Estimates for ideal, clean interfaces

According to ML-predicted r²SCAN+rVV10, Ibam Ti6Ge5(010) on Cmcm HfSi2(010) has a work of separation of 3.1 J/m².
According to ML-predicted r²SCAN+rVV10, a C15 NdMg₂(110)/cubic CsAu(110) stack (remark: this method failed a lab check: work of separation) has a work of separation of 1.08 J/m².
At the ML-predicted r²SCAN+rVV10 level, R-3 La4Ti3O12(0001) on Pnma GdScO3(110) shows a work of separation of 2.02 J/m².
According to ML-predicted r²SCAN+rVV10, Fd-3m La2Hf2O7(110) on P21/m ZrSe3(001) has a work of separation of 0.34 J/m².
At the ML-predicted r²SCAN+rVV10 level, a trigonal Ti₂O(0001)/tetragonal CuBSe₂(101) stack (remark: this method failed a lab check: work of separation) shows a work of separation of 2.96 J/m².
At the ML-predicted r²SCAN+rVV10 level, a cubic Fe(110)/orthorhombic Ru₅Si₃(110) stack shows a work of separation of 4.89 J/m².
According to ML-predicted r²SCAN+rVV10, R-3m Pt2Te3(0001) on Pm-3m ScAl3(111) has a work of separation of 0.99 J/m².
According to ML-predicted r²SCAN+rVV10, an anti-ThCr2Si2-type Gd₂BiO₂(101)/rhombohedral Bi₂Te₂S(0001) stack (remark: this method failed a lab check: work of separation) has a work of separation of 0.53 J/m².
According to ML-predicted r²SCAN+rVV10, a cubic PrB₆(111)/orthorhombic SrCO₃(001) stack (remark: this method failed a lab check: work of separation) has a work of separation of 0.75 J/m².
At the ML-predicted r²SCAN+rVV10 level, a cubic Ba₂MgWO₆(110)/monoclinic LaTaO₄(100) stack shows a work of separation of 1.17 J/m².
At the ML-predicted r²SCAN+rVV10 level, P21/m HfTe3(001) on Cmce BaB2Se6(001) (remark: this method failed a lab check: work of separation) shows a work of separation of 0.28 J/m².
According to ML-predicted r²SCAN+rVV10, an Y(0001)/TaSi₂(10−11) stack (remark: this method has passed no lab check, and failed one on pairs that react) has a work of separation of 3.05 J/m².
According to ML-predicted r²SCAN+rVV10, P-6m2 MoP(0001) on Fdd2 PtF4(100) (remark: this method failed a lab check: work of separation) has a work of separation of 4.61 J/m².
According to ML-predicted r²SCAN+rVV10, a CsCl-type NdCd(110)/cubic Laves phase YPt₂(111) stack has a work of separation of 2.92 J/m².
At the ML-predicted r²SCAN+rVV10 level, F-43m ScPtSb(110) on Pnma GeSe(001) shows a work of separation of 1.01 J/m².
At the ML-predicted r²SCAN+rVV10 level, a hexagonal Ru₂B₃(10-12)/β-WP₂(010) stack shows a work of separation of 2.59 J/m².
At the ML-predicted r²SCAN+rVV10 level, a cubic SrSe(100)/kesterite Cu₂ZnGeTe₄(100) stack shows a work of separation of 0.32 J/m².
At the ML-predicted r²SCAN+rVV10 level, a cubic CsCl(110)/orthorhombic FeSe₂(101) stack shows a work of separation of 0.27 J/m².
According to ML-predicted r²SCAN+rVV10, a cubic MgAg(110)/hexagonal ZrB₂(10-11) stack has a work of separation of 2.42 J/m².
At the ML-predicted r²SCAN+rVV10 level, a trigonal PtSe₂(0001)/β-Mg₂Si(110) stack (remark: this method failed a lab check: work of separation) shows a work of separation of 0.63 J/m².
At the ML-predicted r²SCAN+rVV10 level, a cubic HoTl(110)/rhombohedral CsICl₂(11-20) stack (remark: this method failed a lab check: work of separation) shows a work of separation of 1.52 J/m².
According to ML-predicted r²SCAN+rVV10, a bcc V(100)/orthorhombic TlAgTe(001) stack (remark: this method failed a lab check: work of separation) has a work of separation of 1.98 J/m².
At the ML-predicted r²SCAN+rVV10 level, Pm-3m FeNi3(100) on Pmmn Ag3Sn(001) shows a work of separation of 2.91 J/m².
According to ML-predicted r²SCAN+rVV10, Im-3m K(100) on Fd-3m NdPt2(110) has a work of separation of 1.14 J/m².
At the ML-predicted r²SCAN+rVV10 level, Cmmm Nb5B6(010) on F-43m GaN(110) (remark: this method failed a lab check: work of separation) shows a work of separation of 3.71 J/m².
At the ML-predicted r²SCAN+rVV10 level, Be(0001) on LaAlO3(10−14) (rhombohedral perovskite structure) (remark: this method failed a lab check: a work of adhesion's change between two substrates) shows a work of separation of 1.26 J/m².
At the ML-predicted r²SCAN+rVV10 level, a cubic SrMg(110)/cubic TaN(100) stack shows a work of separation of 1.53 J/m².
According to ML-predicted r²SCAN+rVV10, a hexagonal PtSn(10-10)/cubic Ba₃SnO(100) stack has a work of separation of 1.77 J/m².
According to ML-predicted r²SCAN+rVV10, a hexagonal LaZn₅(10-10)/tetragonal AgLaOS(001) stack (remark: this method failed a lab check: work of separation) has a work of separation of 2.18 J/m².
According to ML-predicted r²SCAN+rVV10, a monoclinic Ni₃Sn₄(100)/cubic LaS(100) stack has a work of separation of 2.02 J/m².
According to ML-predicted r²SCAN+rVV10, an α-V₃S(110)/hexagonal Be(0001) stack has a work of separation of 2.99 J/m².
At the ML-predicted r²SCAN+rVV10 level, an α-V₃S(101)/cubic BeS(110) stack (remark: this method failed a lab check: work of separation) shows a work of separation of 1.4 J/m².